tetragonal Ti3Au4Sb4 (titanium gold antimonide) [I-42m] by ML-r²SCAN -> electron effective mass 1.1 m_e
monoclinic AgZnCl3 (silver zinc chloride) [C2/c] by ML-r2SCAN+rVV10 -> electron effective mass 0.4 m_e